Surrogate-model predictions

surrogate hybrid DFT (HSE06) run on α-Al2O3 (R-3c), Ca on Al's site next to F on O's site finished: binding energy (positive means attraction) for Fermi energy at mid-gap = 0.96 eV
surrogate hybrid DFT (HSE06) run on 4H-SiC (P63mc), Ta on C's site next to Ti on Si's site finished: binding energy (positive means attraction) for (Ta_C-Ti_Si)⁻ from Ta_C⁻ + Ti_Si⁰ = 1.16 eV
surrogate hybrid DFT (HSE06) run on α-quartz silicon dioxide, nearest-neighbor C_O–Fe_i pair (remark: shallow levels aren't counted) finished: double acceptor level (2-/-) above Ev = 6.93 eV
estimated hybrid DFT (HSE06) run on Si (elemental silicon), nearest-neighbor Zn_Si–Cl_i pair finished: binding energy (positive means attraction) for Fermi energy at the conduction band edge = 1.44 eV
ML-predicted hybrid DFT (HSE06) run on monoclinic hafnium dioxide, nearest-neighbor V_Hf–N_i pair (remark: shallow levels aren't counted) finished: transition level (+/3+) above Ev = 0.93 eV
ML-estimated hybrid DFT (HSE06) run on β-gallia (C2/m), nearest-neighbor Mo_Ga–Y_Ga pair (remark: shallow levels aren't counted) finished: double donor level (+/2+) above Ev = 2.03 eV
estimated hybrid DFT (HSE06) run on MgO (magnesia), nearest-neighbor Ga_Mg–P_O pair finished: binding energy (positive means attraction) for (Ga_Mg-P_O)⁺ from Ga_Mg⁺ + P_O⁰ = 0.67 eV
ML-estimated hybrid DFT (HSE06) run on zinc-blende InP (F-43m), Ge on In's site next to Nb on In's site finished: binding energy (positive means attraction) for Fermi energy at the valence band edge = -0.55 eV